Surrogate-model predictions

monoclinic HfO2 [P21/c], complex of Be at a Hf site and a missing O atom
functional: estimated HSE06
remark: shallow levels aren't counted
thermodynamic charge transition level (0/-1) from the valence band: 4.64 eV

SiC [F-43m, cubic], interstitial vanadium diffusion, 3C, 1+ charge state
functional: ML-r2SCAN meta-GGA
migration barrier: 2.76 eV